Learned estimates of DFT results for materials that may not exist

crystal  theory  remark  predicted optical band gap (Tauc) [eV]
melt-quenched amorphous W0.58Ti0.42O2.58  ML-r2SCAN with HSE06's shift  a learned potential made the glass; this method failed a lab check  4.03
melt-quenched amorphous Si0.74Ge0.26O2  ML-r2SCAN with HSE06's shift  a learned potential made the glass; this method failed a lab check  6.03